{"compound": "Cs2VF6", "space_group": "P-3m1", "method": "ML-r²SCAN and HSE06", "electronic permittivity": 2.3}
{"compound": "RaSr3I6O", "space_group": "R-3", "method": "ML-r²SCAN and r²SCAN+rVV10", "electronic permittivity": 3.7}
{"compound": "Sr2SnC6O6N6", "space_group": "R-3", "method": "ML-r²SCANh", "electronic permittivity": 3.2}
{"compound": "Cu3Zn(P2O7)2", "space_group": "P21/c", "method": "ML-r2SCAN", "electronic permittivity by r2SCAN": 3.4}
{"compound": "Fr2Na4Lu4O9", "space_group": "C2/m", "method": "ML-HSE06", "electronic permittivity": 3.4}
{"compound": "YBi3S6", "space_group": "R-3m", "method": "ML-HSE06", "electronic permittivity": 9}
{"compound": "Ba3MnPu2O9", "space_group": "P321", "method": "ML-PBEsol+U", "electronic permittivity": 6.1}
{"compound": "C10H20O6", "space_group": "P21", "method": "ML-HSE06", "electronic permittivity": 2.3}
{"compound": "Y2RhVO7", "space_group": "Imma", "method": "ML-HSE06", "electronic permittivity": 6.3}
{"compound": "Ti2TaO6", "space_group": "P42/mnm", "method": "ML-HSE06", "electronic permittivity": 6.1}
{"compound": "Na5LiFe2F12", "space_group": "R3", "method": "ML-r2SCAN", "electronic permittivity": 2.1}
{"compound": "Mg2As2O7", "space_group": "P6/mmm", "method": "ML-HSE06", "electronic permittivity": 2.8}
{"compound": "V2Ni3Ag3Ge2O14", "space_group": "Ibca", "method": "ML-HSE06", "electronic permittivity": 5.8}
{"compound": "Y3ScO6", "space_group": "Ia-3", "method": "ML-HSE06", "electronic permittivity": 3.6}
{"compound": "Sr4La2PdPtSe12", "space_group": "P1", "method": "ML-HSE06", "electronic permittivity": 9}
{"compound": "Na3GeO3", "space_group": "P21/m", "method": "ML-r2SCAN", "electronic permittivity by r2SCAN": 2.8}